Surrogate-model predictions for known or invented materials

When the (001) tetragonal Gd2O2Te surface [I4/mmm] (from the bulk band edges) is calculated with ML-HSE, the ionisation energy is 6.5 eV.
We ran ML-r²SCAN on orthorhombic LaDy2HfPt [Aem2] and found that its plasma frequency ω_p is 2.4 eV.
When cubic Rb2TeCl6 (100) on tetragonal LaCuOS (001) is calculated with ML-r2SCAN+rVV10 with HSE06 band edges, the valence band offset (film relative to the substrate) is -2.0 eV.
When orthorhombic GaSn4Sb [Pna2_1] is calculated with ML-r2SCAN+rVV10, the formation energy is 0.0 eV per atom.
When the ZrCu5/3C-SiC (100) interface is calculated with ML-r2SCAN with HSE06 band edges (remark: this method failed a lab check), the electron injection barrier is 0.4 eV.
When triclinic CsAlTiO4 [P1] is calculated with ML-r²SCAN (remark: without LO-TO splitting), the highest phonon wavenumber at q = 0 (without LO–TO splitting) is 949 cm-1.
When V2(Zr3H2O6)3·6H2O [R32] is calculated with ML-r2SCAN+rVV10 and HSE06, the total (electronic + ionic) dielectric constant is 12.
When a cubic CoSi2 (111)/kesterite-type Cu2ZnSnS4 (100) stack is calculated with ML-r2SCAN+rVV10 (remark: this method failed a lab check), the work of separation is 1.4 J m-2.
When monoclinic K3GaO3 [C2/m] is calculated with ML-r²SCAN, the total (electronic + ionic) dielectric constant is 8.
We ran ML-HSE on tetragonal Sc2SbP [I-42d] and found that its ε_∞ is 11.
When Nb2MoO6 [C2/m] is calculated with ML-r2SCAN+U, the formation energy is -2.6 eV per atom.
We ran ML-r²SCAN on rhombohedral NaTlO2 [R-3m] (remark: without LO-TO splitting) and found that its highest phonon wavenumber at q = 0 (without LO–TO splitting) is 443 cm-1.
We ran ML-r2SCAN+rVV10 on amorphous Ge25Se39S36 (remark: a learned potential made the glass) and found that its density ρ is 3.4 g/cm^3.
We ran ML-r2SCAN+rVV10 with HSE06 band edges on cubic HfO2 (110) on cubic PbF2 (111) and found that its valence band offset (film relative to the substrate) is 0.7 eV.
We ran ML-r²SCAN on the (10-1) monoclinic Y3GaN4 surface [P2/c] (from the bulk band edges) and found that its ionisation energy is 3.6 eV.
When tetragonal SrCa8As4 [I4/m] is calculated with ML-GGA-PBEsol, the electrical resistivity at 300 K is 58 μΩ cm.
We ran ML-r2SCAN with HSE06's shift on non-crystalline Ge0.05Si0.09P0.35Se0.51 (remark: a learned potential made the glass; this method failed a lab check) and found that its estimated optical band gap (Tauc) is 1.7 eV.
When the (10-10) hexagonal Y6HfNi4Rh surface [P-6m2] is calculated with ML-r²SCAN, the surface energy σ is 1.2 J m-2.
When KY2AsSe2 [P-3m1] is calculated with ML-r2SCAN+rVV10, the estimated band gap is 0.9 eV.
We ran ML-r2SCAN+rVV10 on the Bi–Cd exchange defect in trigonal Cd3Bi2 [P-3m1] (charge: 0) and found that its formation energy of a close antisite pair is 0.8 eV.
When non-crystalline B0.49Ba0.39Zr0.12O1.365 is calculated with ML-r²SCAN (remark: a learned potential made the glass), the ε_s is 11.
We ran ML-HSE on Hf on O's site in Ga2SrO4 [Cmmm] (remark: further charges may be stable) and found that its (0/1+) thermodynamic transition level above the valence band edge is 3.6 eV.
When a delafossite PtCoO2 (01-12)/cubic FeNi3 (110) stack, lattice match 3 is calculated with ML-r2SCAN+rVV10 (remark: this method failed a lab check), the work of separation is 2.9 J m-2.
We ran an ML model of the study of adsorption in HSE06 (starting from r2SCAN's structures) on the (001) triclinic Mo9Sb6SSe2 surface [P1] and found that its Cl adsorption energy (HSE06) is -0.5 eV.